Estimates for ideal, clean interfaces

{"formula": "FeB-structured TiB(101) with a Be(0001) overlayer", "xc": "ML-estimated r2SCAN+rVV10", "remark": "this method has passed no lab check, and failed one on pairs that react", "ideal work of separation (W_sep) [J m-2]": 3.23}
{"formula": "Sc2C(0001) [P-3m1]/SrS2(112) [I4/mcm] interface", "xc": "ML-estimated r2SCAN+rVV10", "remark": "this method failed a lab check: work of separation", "separation work [J m-2]": 3.36}
{"formula": "Fm-3m Co2FeAl(111) on C2/m NbSb2(001)", "xc": "ML-estimated r2SCAN+rVV10", "separation work [J m-2]": 4.01}
{"formula": "LiPd(10-10) [P-6m2]/WSe2(0001) [P6_3/mmc] interface", "xc": "ML-estimated r2SCAN+rVV10", "remark": "this method failed a lab check: work of separation", "separation work [J m-2]": 1.18}
{"formula": "Sr(10-10) [P6_3/mmc]/CaTiSiO5(100) [P2_1/c] interface", "xc": "ML-estimated r2SCAN+rVV10", "remark": "this method failed a lab check: work of separation", "separation work [J m-2]": 1.06}
{"formula": "PrCd(100) [Pm-3m]/CdSe(100) [F-43m] interface", "xc": "ML-estimated r2SCAN+rVV10", "remark": "this method failed a lab check: work of separation", "separation work [J m-2]": 2.07}
{"formula": "Tm(0001) [P6_3/mmc]/RbH(100) [Fm-3m] interface", "xc": "ML-estimated r2SCAN+rVV10", "remark": "this method failed a lab check: work of separation", "separation work [J m-2]": 0.97}
{"formula": "Fd-3m Si(100) on I-42d CuInTe2(001)", "xc": "ML-estimated r2SCAN+rVV10", "separation work [J m-2]": 1.44}